Compound; Space group; System; Theory; Remark; Result
amorphous Ga93Al7 oxynitride with 41% N; -; -; ML-r²SCAN; a learned potential made the glass; static relative permittivity 12.2
C3H4BN2Cl3; P-1; O on Cl's site; ML-HSE; further charges may be stable; (0/−1) defect level above the top of the valence band 1.26 eV